At the ML-HSE06 hybrid DFT level, BaZn2Sb2 (Pnma, #62) shows an estimated band gap of 0.2 eV.

According to ML-HSE06+SOC, In0.625Al0.375P/AlAs0.75Sb0.25 on Al0.5Ga0.5As(110) (remark: this method failed a lab check) has an electron barrier from the first layer into the second of -0.2 eV.

At the ML-r2SCAN+rVV10 level, In2Ga2HgGeSe7 (Cm, #8) shows a mean electron mass of 0.3 electron masses.

According to ML-HSE06 hybrid DFT, HfHSBr (R3m, #160) has an estimated band gap of 3.1 eV.

At the ML-r2SCAN+D3 level, amorphous Ge37Ga6Te25Se32 (remark: a learned potential made the glass) shows an estimated gap without tail states of 1.2 eV.

According to ML-r2SCAN with HSE06's shift, amorphous V52Hf48 oxide (remark: a learned potential made the glass; this method failed a lab check) has an estimated Tauc gap of 4.0 eV.

At the ML-r2SCAN+U level, Li4Ti3CrGeO9 (P2_1/m, #11) shows a mean electron mass of 2.3 electron masses.

According to ML-r2SCAN+rVV10, LiTlSnS2 (C2/m, #12) has a hole mass of 0.5 m_e.

At the ML-r2SCAN+rVV10 level, Ba8Mg3Zr2Cl30 (P21/c) shows an energy of formation of -2.7 eV per atom.

At the ML-r2SCAN with HSE06's shift level, zirconium titanium aluminum oxide glass (Ti/(Zr+Ti+Al) = 0.38, Al/(Zr+Ti+Al) = 0.18) (remark: a learned potential made the glass; this method failed a lab check) shows an estimated Tauc gap of 4.3 eV.

According to ML-r2SCANh, Na2TiCl4F2 (C2/m, #12) has a static permittivity of 9.

According to ML-r2SCAN+rVV10 with HSE06 band edges, 1L-SnS2 contacted by RhTe2 (remark: this method failed a lab check) has an electron barrier of 0.3 eV.

According to ML-HSE06 hybrid DFT, a (102) slab of OsO4 (osmium tetroxide) (I-42m, #121) (from the bulk band edges) has an ionization potential of 9.8 eV.

According to ML-r2SCAN meta-GGA, RbBe2AlS4 (Pna2_1, #33) has a mean lattice thermal conductivity with one isotope of each element at 300 K by the Boltzmann equation in r2SCAN of 2.5 W/(m K).

According to ML-r2SCAN+rVV10, GaAl2P3 (Cmc2_1, #36) has an energy of formation of -0.7 eV per atom.

According to ML-r2SCAN meta-GGA, a (010) slab of V(PO3)(O2) (Cc, #9) has an ionization potential of 8.4 eV.

At the ML-r2SCAN+rVV10 level, Na3PaS4 (Cmmm) shows an estimated band gap of 1.8 eV.

At the ML-r2SCAN meta-GGA level, Ho2SiO4Se (Pbcm) (at 300 K) shows an isotopically pure lattice thermal conductivity of 2.9 W/(m K).

According to ML-r2SCAN+rVV10, InMoTe3 (Pm, #6) has a mean electron mass of 0.9 electron masses.

At the ML-r2SCAN+rVV10 with HSE06 band edges level, ZrN (100) on a Ca3VN3 (100) substrate (remark: this method failed a lab check) shows an electron barrier of 0.7 eV.

According to ML-HSE06 hybrid DFT, Hg6Rb2S (C2/c, #15) has an estimated band gap of 0.0 eV.

At the ML-r2SCAN+rVV10 level, Ga (010) bonded to WC-terminated W2C (110) (remark: this method failed a lab check) shows a work of separation of 3.0 J/m².

According to ML-r2SCAN meta-GGA, a (211) slab of La2Ti3O9 (I23, #197) has an ionization potential of 6.4 eV.

At the ML-r2SCAN meta-GGA level, ordered Sc2Ge0.5Si0.5N (P-6m2, #187) shows a shear modulus of 93 GPa.